Machine-learning estimates, not calculations

## 4H-carborundum, complex of a Bi substitutional on Si and a B substitutional on C
ML-HSE06 hybrid DFT results
remark: shallow levels aren't counted
(0/2-) CTL above the VBM: 3.07 eV

## cubic scandium(III) oxide, complex of the Sc self-interstitial and a Na substitutional on Sc
surrogate HSE06 hybrid DFT results
remark: shallow levels aren't counted
(+/0) CTL above the VBM: 4.99 eV

## gallium(III) nitride, complex of a Zn substitutional on Ga and a Mn substitutional on Ga
surrogate HSE06 hybrid DFT results
remark: shallow levels aren't counted
(-/2-) CTL above the VBM: 2.28 eV

## monoclinic HfO2 (space group P21/c), Sc on Hf's site next to Si on Hf's site
ML-HSE06 hybrid DFT results
remark: shallow levels aren't counted
(2+/+) CTL above the VBM: 0.26 eV

## cubic indium sesquioxide, complex of the O self-interstitial and a K substitutional on In
surrogate HSE06 hybrid DFT results
remark: shallow levels aren't counted
(+/0) CTL above the VBM: 0.51 eV

## 2H-tungsten(IV) selenide (space group P6<sub>3</sub>/mmc, #194), complex of a Zn substitutional on W and a N substitutional on Se
ML-predicted HSE06 hybrid DFT results
remark: shallow levels aren't counted
(-/2-) CTL above the VBM: 0.69 eV

## zinc-blende ZnS (space group F-43m), C on S's site next to interstitial H
ML-HSE06 hybrid DFT results
remark: shallow levels aren't counted
(+/0) CTL above the VBM: 0.4 eV

## monoclinic ordered Hf<sub>0.5</sub>Zr<sub>0.5</sub>O<sub>2</sub> (space group Pc, #7), complex of a H interstitial and a Se substitutional on O, an ordered alloy
ML-predicted HSE06 hybrid DFT results
remark: shallow levels aren't counted
(7+/5+) CTL above the VBM: 0.65 eV

## monoclinic gallia, complex of a Mo substitutional on Ga and an Ag substitutional on Ga
ML-estimated HSE06 hybrid DFT results
remark: shallow levels aren't counted
(0/-) CTL above the VBM: 2.83 eV

## zircon-type hafnium orthosilicate, complex of a Si vacancy defect and a Hf vacancy defect
estimated HSE06 hybrid DFT results
remark: shallow levels aren't counted
(+/0) CTL above the VBM: 0.81 eV

## wurtzite AlN (space group P63mc), Fe on Al's site next to Hf on Al's site
estimated HSE06 hybrid DFT results
remark: shallow levels aren't counted
(+/0) CTL above the VBM: 2.62 eV

## elemental silicon, complex of a vanadium interstitial and a substitutional Se dopant
ML-predicted HSE06 hybrid DFT results
remark: shallow levels aren't counted
(2+/+) CTL above the VBM: 0.12 eV

## α-beryllia, complex of a Ti substitutional on Be and a S substitutional on O
ML-predicted HSE06 hybrid DFT results
remark: shallow levels aren't counted
(0/2-) CTL above the VBM: 8.43 eV

## alpha-quartz SiO2 (space group P3221), Ba on Si's site next to interstitial F
ML-estimated HSE06 hybrid DFT results
remark: shallow levels aren't counted
(-/2-) CTL above the VBM: 3.87 eV

## hexagonal boron nitride, complex of a H interstitial and a Nb substitutional on B
ML-estimated HSE06 hybrid DFT results
remark: shallow levels aren't counted
(0/-) CTL above the VBM: 4.29 eV

## cubic BAs (space group F-43m), Al on B's site next to N on As's site
ML-HSE06 hybrid DFT results
remark: shallow levels aren't counted
(0/-) CTL above the VBM: 1.64 eV

## zinc-blende ZnSe (space group F-43m), O on Se's site next to a vacancy of Se
surrogate HSE06 hybrid DFT results
remark: shallow levels aren't counted
(2+/0) CTL above the VBM: 1.35 eV

## 2H-tungsten disulphide, complex of a Cu interstitial and an Al substitutional on W
surrogate HSE06 hybrid DFT results
remark: shallow levels aren't counted
(0/-) CTL above the VBM: 0.05 eV

## A-type lanthanum(III) oxide, complex of a Ti substitutional on La and a Si substitutional on O
ML-estimated HSE06 hybrid DFT results
remark: shallow levels aren't counted
(-/2-) CTL above the VBM: 4.47 eV

## rutile titania, complex of a H interstitial and a Na substitutional on Ti
surrogate HSE06 hybrid DFT results
remark: shallow levels aren't counted
(0/2-) CTL above the VBM: 0.81 eV

## bixbyite yttrium(III) oxide, complex of a Sn substitutional on Y and a Si substitutional on Y
ML-estimated HSE06 hybrid DFT results
remark: shallow levels aren't counted
(3-/4-) CTL above the VBM: 5.62 eV

## m-zirconium oxide, complex of a P substitutional on Zr and a Lu substitutional on Zr
surrogate HSE06 hybrid DFT results
remark: shallow levels aren't counted
(0/2-) CTL above the VBM: 4.31 eV

## CuAu-type In<sub>0.5</sub>Ga<sub>0.5</sub>As, complex of a Li substitutional on Ga and a B substitutional on In, an ordered alloy
estimated HSE06 hybrid DFT results
remark: shallow levels aren't counted
(0/-) CTL above the VBM: 0.06 eV

## 2H-molybdenum(IV) sulfide, complex of a S vacancy defect and a Sn substitutional on Mo
estimated HSE06 hybrid DFT results
remark: shallow levels aren't counted
(-/2-) CTL above the VBM: 0.77 eV